Estimated by a model fitted to DFT

| Formula | Method | Remark | Work of separation [J/m²] |
|---|---|---|---|
| F4̄3m indium phosphide (100) with a Fm3̄m thorium(110) overlayer | ML-predicted r²SCAN+rVV10 | this method failed a lab check: work of separation | 3.1 |
| Cmcm tin selenide (010) with a Pnma chrome carbide (101) overlayer | ML-predicted r²SCAN+rVV10 | this method failed a lab check: work of separation | 1.8 |
| P-3m1 PtTe2(0001) on Fm-3m Cs2ZrCl6(111) | ML-predicted r²SCAN+rVV10 | this method failed a lab check: work of separation | 0.2 |
| Pm3̄m potassium zinc fluoride (110) with a P4/nmm zirconium monosulfide (001) overlayer | ML-predicted r²SCAN+rVV10 | this method failed a lab check: work of separation | 0.8 |
| P6₃/mmc cadmium(101̄1) with a P6₃/mmc Mo₂GaC(0001) overlayer | ML-predicted r²SCAN+rVV10 | - | 3.1 |
| Pm-3m CuAu3(111) on P63/mmc MgMoN2(0001) | ML-predicted r²SCAN+rVV10 | this method failed a lab check: work of separation | 2.3 |
| Pnma distrontium germanide (001) with an I4/mmm molybdenum disilicide (101) overlayer | ML-predicted r²SCAN+rVV10 | this method failed a lab check: work of separation | 1.8 |
| Fm3̄m sodium selenide (111) with a Pm3̄m TiIr₃(111) overlayer | ML-predicted r²SCAN+rVV10 | this method failed a lab check: work of separation | 0.8 |
| Fm3̄m zirconia(111) with a Fm3̄m copper(100) overlayer | ML-predicted r²SCAN+rVV10 | this method failed a lab check: work of separation | 1 |
| Fddd BaAu₂P₄(001) with a Pa3̄ iron disulfide (100) overlayer | ML-predicted r²SCAN+rVV10 | - | 1 |
| P4/mmm PdHg(110) with a C2/c Pd₅B₂(100) overlayer | ML-predicted r²SCAN+rVV10 | - | 2.5 |
| calcium(001) in contact with β-gallia-structured gallium oxide (010) | ML-predicted r²SCAN+rVV10 | this method failed a lab check: a work of adhesion's change between two substrates | 3.1 |
| R3̄m boron suboxide (0001) with an I4/mmm molybdenum disilicide (110) overlayer | ML-predicted r²SCAN+rVV10 | this method failed a lab check: work of separation | 3.3 |
| Fm3̄m rhodium(100) with a Pnma Pd₃B(110) overlayer | ML-predicted r²SCAN+rVV10 | - | 4.3 |
| I4₁22 cadmium diarsenide (110) with an I4/mmm Ba₂ZrO₄(110) overlayer | ML-predicted r²SCAN+rVV10 | - | 0.7 |
| Fm3̄m sodium chloride (110) with a Fm3̄m calcium(110) overlayer | ML-predicted r²SCAN+rVV10 | this method failed a lab check: work of separation | 0.7 |
| Pnma lanthanum yttrium oxide (100) with a Pm3̄n Mo₃Ga(110) overlayer | ML-predicted r²SCAN+rVV10 | this method failed a lab check: work of separation | 2.1 |
| Fm3̄m lead(111) with a P4₂/mnm chromium dioxide (110) overlayer | ML-predicted r²SCAN+rVV10 | - | 1.1 |
| Pnma molybdenum trioxide (100) with a Fm3̄m gold(100) overlayer | ML-predicted r²SCAN+rVV10 | this method failed a lab check: work of separation | 0.5 |
| P4/nmm Ba₂OTe(001) with a Pnma nickel germanide (001) overlayer | ML-predicted r²SCAN+rVV10 | this method failed a lab check: work of separation | 0.6 |
| Pm3̄m cesium lead fluoride (100) with a Pnma titanium monosilicide (210) overlayer | ML-predicted r²SCAN+rVV10 | this method failed a lab check: work of separation | 1 |
| Li(110) on MgSiN2(100) (β-NaFeO2 structure) | ML-predicted r²SCAN+rVV10 | this method failed its lab check | 1.7 |
| P42/mnm ZnF2(100) on Immm Na2PtO2(010) | ML-predicted r²SCAN+rVV10 | - | 1.1 |
| R3̄m NaTlO₂(101̄4) with a P4/mmm iron platinum (100) overlayer | ML-predicted r²SCAN+rVV10 | this method failed a lab check: work of separation | 2.8 |
| R3̄m bismuth telluride (0001) with a Fm3̄m zirconium nitride (100) overlayer | ML-predicted r²SCAN+rVV10 | this method failed a lab check: work of separation | 0.9 |
| Pnna tin tungstate (010) with a R3̄m bismuth(011̄2) overlayer | ML-predicted r²SCAN+rVV10 | this method failed a lab check: work of separation | 0.3 |
| F-43m CdS(110) on Fd-3m Ca2Nb2O7(110) | ML-predicted r²SCAN+rVV10 | - | 0.4 |
| P63/mmc Cd(0001) on P4/mbm Hf3Si2(100) | ML-predicted r²SCAN+rVV10 | - | 2.2 |
| P63/mmc TlInS2(10-12) on F-43m ZnS(110) | ML-predicted r²SCAN+rVV10 | - | 0.6 |
| Fm3̄m strontium fluoride (111) with a Pm3̄m PrHg(111) overlayer | ML-predicted r²SCAN+rVV10 | this method failed a lab check: work of separation | 0.6 |
| Pm3̄n Mo₃Ge(110) with a Pm3̄m ScPt(110) overlayer | ML-predicted r²SCAN+rVV10 | - | 3.4 |
| P4₂/mnm manganese(II) fluoride (100) with a C2/m magnesium metavanadate (001) overlayer | ML-predicted r²SCAN+rVV10 | - | 0.7 |